Estimated by a model fitted to DFT

According to surrogate r2SCAN+rVV10, Fm-3m thorium monophosphide (100) on P6/mmm LaZn5(10-10) has a work of separation W_sep of 1.87 J m⁻². According to surrogate r2SCAN+rVV10, P63/mmc vanadium aluminum carbide (0001) on Pm-3m ZrIr3(100) has a work of separation W_sep of 6.36 J m⁻². According to surrogate r2SCAN+rVV10, R-3c nickel carbide (01-12) on Pnma dicalcium silicate (110) (remark: this method failed a lab check: work of separation) has a work of separation W_sep of 0.72 J m⁻². According to surrogate r2SCAN+rVV10, P-6m2 WN(10-10) on Pnnm FeP2(101) (remark: this method failed a lab check: work of separation) has a work of separation W_sep of 1.43 J m⁻². At the surrogate r2SCAN+rVV10 level, Fm-3m rubidium bromide (100) on P-3m1 Hf2N2S(01-11) shows a work of separation W_sep of 0.32 J m⁻². According to surrogate r2SCAN+rVV10, P63/mmc Ta2GaC(0001) on Pmn21 Cu2MgSiSe4(010) (remark: this method failed a lab check: work of separation) has a work of separation W_sep of 2.39 J m⁻². At the surrogate r2SCAN+rVV10 level, P63/mmc vanadium aluminum carbide (0001) on Pnma TlAgTe(001) (remark: this method failed a lab check: work of separation) shows a work of separation W_sep of 2.28 J m⁻². According to surrogate r2SCAN+rVV10, I41md NbAs(001) on P21/c MoO2(010) has a work of separation W_sep of 3.39 J m⁻². At the surrogate r2SCAN+rVV10 level, Pb(111) on CaF2(110) (fluorite structure) (remark: this method failed a lab check: a work of adhesion's change between two substrates) shows a work of separation W_sep of 0.33 J m⁻². According to surrogate r2SCAN+rVV10, Pm-3m YZn(100) on Fddd titanium disilicide (010) has a work of separation W_sep of 2.91 J m⁻². At the surrogate r2SCAN+rVV10 level, I-42m copper zinc germanium selenide (001) on Cm InGa3N4(010) [wurtzite (11-20)] shows a work of separation W_sep of 1.14 J m⁻². At the surrogate r2SCAN+rVV10 level, a film of sodium(110) on Zr-terminated aluminium diboride-structured zirconium diboride (0001) (remark: this method has passed no lab check, and failed one on pairs that react) shows a work of separation W_sep of 1.3 J m⁻².